Estimated by a model fitted to DFT

- alpha-quartz SiO2 (P3221), interstitial Cu next to interstitial O: surrogate HSE06 hybrid DFT pair binding energy for Cuᵢ[+1] + Oᵢ[-1] ⇌ (Cuᵢ-Oᵢ)[0] (positive means attraction) 2.44 eV